Machine-learning estimates, not calculations

formula & theory & remark & work of separation [J/m^2] \\
\hline
Fm-3m NaCl(100) on R-3m Ba2NF(10-14) & surrogate r2SCAN+rVV10 & - & 0.6 \\
hexagonal Co(0001) deposited on BaCu₂Se₂(100) & surrogate r2SCAN+rVV10 & this method failed a lab check: work of separation & 2.1 \\
Pt(100) deposited on PtSn(101̄1) & surrogate r2SCAN+rVV10 & - & 3.5 \\
TaAs₂(201̄) deposited on CoGa(110) & surrogate r2SCAN+rVV10 & - & 2.1 \\
Ca(100) deposited on Co₂MnGa(100) & surrogate r2SCAN+rVV10 & - & 2.6 \\
P4/mmm FeNi(001) on P-3m1 HfTe2(0001) & surrogate r2SCAN+rVV10 & - & 0.8 \\
Cs(100) deposited on HfB₂(101̄1) & surrogate r2SCAN+rVV10 & - & 0.7 \\
Mo₅Si₃(101) (W5Si3 structure)–Ce(111) interface & surrogate r2SCAN+rVV10 & this method has passed no lab check, and failed one on pairs that react & 3.4 \\
Nb(111) deposited on RbYS₂(101̄4) & surrogate r2SCAN+rVV10 & this method failed a lab check: work of separation & 1.3 \\
Fd-3m ZrW2(110) on Pnnm CaBr2(110) & surrogate r2SCAN+rVV10 & this method failed a lab check: work of separation & 0.9 \\
Cs₂HgO₂(110) deposited on HgI₂(001) & surrogate r2SCAN+rVV10 & - & 0.3 \\
ScB₁₂(100) deposited on PtGe(001) & surrogate r2SCAN+rVV10 & - & 2.4 \\
I4/mmm NbGa3(101) on F-43m CdSe(110) & surrogate r2SCAN+rVV10 & this method failed a lab check: work of separation & 1.3 \\
Pm-3m YbIn(110) on I4/mcm W2B(001) & surrogate r2SCAN+rVV10 & - & 3.2 \\
CuAl₂(101) deposited on PtGe(001) & surrogate r2SCAN+rVV10 & - & 2.4 \\
TmMg(110) deposited on NdSb(100) & surrogate r2SCAN+rVV10 & - & 1.5 \\
I4/mmm Sm2O2Te(102) on R-3m La2GeI2(0001) & surrogate r2SCAN+rVV10 & - & 0.3 \\
Pmn21 Cu2MgSiSe4(010) on Pnma YCuS2(100) & surrogate r2SCAN+rVV10 & - & 0.7 \\
LaGa₂(0001) deposited on SrAl₄O₇(110) & surrogate r2SCAN+rVV10 & this method failed a lab check: work of separation & 1.9 \\
NiSb₂(010) deposited on trigonal SiO₂(101̄0) & surrogate r2SCAN+rVV10 & this method failed a lab check: work of separation & 1.6 \\
Pm-3m ScPd3(110) on F-43m VFeSb(110) & surrogate r2SCAN+rVV10 & this method failed a lab check: work of separation & 3.4 \\
LaNi₂(100) deposited on HfW₂(100) & surrogate r2SCAN+rVV10 & - & 4.5 \\
Ir₃Si(101) deposited on Mo₂B(211) & surrogate r2SCAN+rVV10 & - & 5.2 \\
ScB₂(0001) deposited on Li(110) & surrogate r2SCAN+rVV10 & - & 4.1 \\